# Predictions of a model fitted to DFT for real and hypothetical materials

crystal, symmetry, functional, reflectance at 450 nm [%]
La2Cu6P5, I4/mmm, ML-r²SCAN, 40.5
Th2Ti4CrN, P-3m1, ML-r²SCAN, 56.7
intermetallic Ti2Ru3Ga, "P4/mmm, No. 123", ML-r²SCAN, 57.9
Hf4GaGeC2, I-4m2, ML-r²SCAN, 45.1
intermetallic AuRuWMn, "F-43m, No. 216", ML-r²SCAN, 60.2
La3Gd3Sn2Te4 (lanthanum gadolinium tin telluride), "R-3m, No. 166", ML-r2SCAN+rVV10, 32.0
intermetallic Zr7Zn11Co9Ni13, "C2/m, No. 12", ML-r²SCAN, 53.9
LaPd5Si3, Cmcm, ML-r²SCAN, 47.1